Approximate values: calculated results with some random noise added.

In the approximate HSE06 + spin-orbit coupling description of the interface of Hg0.1875Cd0.8125S0.5625Te0.4375 with GaSb, strained to GaSb (110) (remark: this method failed a lab check: barrier for electrons), the electron barrier from Hg0.1875Cd0.8125S0.5625Te0.4375 into GaSb is 0.62 eV.
Result for the interface of InAs with InxGa1−xSb (x = 0.3125), strained to AlAs0.0625Sb0.9375 (110), approximate HSE06 + spin-orbit coupling level, electron barrier from InAs into In0.3125Ga0.6875Sb: about 0.86 eV.
With the approximate HSE06 + spin-orbit coupling functional, the electron barrier from Cd0.125Mg0.875Te into MgTe for the interface of CdxMg1−xTe (x = 0.125) with MgTe, strained to CdTe (001) works out to 0.2 eV.
What does approximate HSE06 + spin-orbit coupling give for the electron barrier from GaAs into In0.125Al0.75Ga0.125P of the interface of GaAs with In0.125Al0.75Ga0.125P, strained to GaAs (001)? -0.4 eV.
In the approximate HSE06 + spin-orbit coupling description of Si0.875Ge0.125/Si0.1875Ge0.8125 on Si(001), the electron barrier from Si0.875Ge0.125 into Si0.1875Ge0.8125 is about 0.3 eV.
With exchange and correlation described by approximate HSE06 + spin-orbit coupling, the electron barrier from CdS into Zn0.8125Mg0.1875S0.375Te0.625 for the interface of CdS with Zn0.8125Mg0.1875S0.375Te0.625, strained to InP (001) is 0.87 eV.
